Neural-network predictions for materials that may not exist.

compound, space group, system, functional, remark, result
Fddd Ag2SO4(011) on R3m MoS2(0001), -, -, ML-r2SCAN+rVV10, this method failed a lab check, work of separation 0.46 J/m²
85.1SnO2·14.9P2O5 glass, -, -, ML-r2SCAN with HSE06's shift, a learned potential made the glass; this method failed a lab check, predicted E_g (Tauc) 2.96 eV
Ti4CrSnO13 (titanium chromium tin oxide), "P21, No. 4", -, "ML-r2SCAN, quasi-harmonic to first order", -, r2SCAN-calculated average linear thermal expansivity at room temperature 7.8 ppm/K
Ba2GaAgSnF14, "P1, No. 1", -, ML-r2SCAN+U, -, predicted VBM–CBM gap 1.29 eV
β-Ga2O3(100) with a tantalum diboride overlayer, -, -, ML-r²SCAN, -, interface energy E_int 1.11 J/m²
barium zinc niobate, "P-3m1, No. 164", substitutional Gd on the Zn site, ML-HSE, further charges may be stable; 4f levels left out, charge-state transition level (0/+1) referenced to the VBM 4.14 eV
intermetallic Ti3Co2Ni2Rh, "P4/mmm, No. 123", -, ML-r²SCAN, -, ħω_p 3.26 eV
Mo, Im-3m, dilute Ir solute, ML-r²SCAN, -, enthalpy of solution from the pure element 0.34 eV
K2Na4Sr2Ca4Si6O21, "P21/m, No. 11", -, ML-r²SCAN, -, predicted VBM–CBM gap 5.32 eV
KV11Ge20 (potassium vanadium germanide), "P-3m1, No. 164", -, ML-r2SCAN+rVV10, -, heat of formation -0.20 eV/atom
Ba3GaSn5Sb2As, R-3m, -, ML-r2SCAN+rVV10, without LO-TO splitting, ω_max(Γ) 202 cm⁻¹
NiCu5Al2, P4/mmm, (210) surface, ML-RPBE, -, E_ads(H) from RPBE -0.29 eV